compound, symmetry, system, method, remark, result
RbGa2Si6H, P-42_1c, -, ML-HSEsol, -, estimated Eg 1.16 eV
Zr2Cr3Ga, P6_3/mmc, -, ML-DFT-PBEsol, -, estimated Eg 0.00 eV
LaScO3/BaxSr1−xTiO3 (x = 0.5) interface (substrate: SrTiO3(001)), -, -, an ML model of a dielectric-dependent hybrid + SOC, this method failed a lab check, conduction band offset (Ba0.5Sr0.5TiO3 relative to LaScO3) -2.75 eV
Y4Al7Zn12Pd4, P-31m, -, ML-DFT (LDA), -, bulk modulus 111 GPa
Ni(111)/single-layer SnSe contact, -, -, ML-r2SCAN+rVV10, -, work per unit area to rigidly separate the interface 1.70 J/m^2
NaYCr2O8, I-4m2, -, ML-DFT-r2SCAN, -, effective mass of electrons 1.28 m₀
NbRu(111) [P4/mmm] on top of ZnF2(100) [P4_2/mnm], -, -, ML-r2SCAN+rVV10 with HSE06 band edges, this method failed a lab check, barrier height ΦBn 1.22 eV
InxAl1−xP (x = 0.75)/Al0.25Ga0.75As0.5625Sb0.4375 interface (substrate: AlAs(001)), -, -, ML-HSE06 + SOC, this method failed a lab check, valence band offset (In0.75Al0.25P relative to Al0.25Ga0.75As0.5625Sb0.4375) -0.98 eV
SrHfSe3, Cmcm, "(011) surface, from the bulk band edges", ML-DFT-HSE06, -, E_vac − E_VBM 6.16 eV
Na4TiTeS3, Pnma, (100)-oriented surface, ML-r2SCAN+rVV10, -, E_vac − E_VBM 4.59 eV
Mg3Pt on amorphous HfO2, -, -, ML-DFT-r2SCAN, a learned potential made the glass, unrelaxed Wad 2.01 J/m^2
Zr2Cu on ZnTe(110), -, -, ML-r2SCAN with HSE06 band edges, this method failed a lab check, barrier height ΦBn 0.83 eV
Cu2CdSnS4(001) [I-42m]/MoO3(100) [Pnma] junction, -, -, ML-r2SCAN+rVV10 with HSE06 band edges, -, valence band offset (Cu2CdSnS4 relative to MoO3) 2.49 eV
Sc2SnGe, P2_1/m, -, ML-DFT-r2SCAN, -, formation enthalpy -0.76 eV/atom
MgGa2SiAs4, I-42m, Si-site Al (AlSi), ML-r2SCAN with HSE06 band edges, further charges may be stable, (0/−) thermodynamic transition level above the valence band edge 0.02 eV
Ge2ZrSc2N5, C222, -, ML-DFT-r2SCAN, -, bulk modulus 178 GPa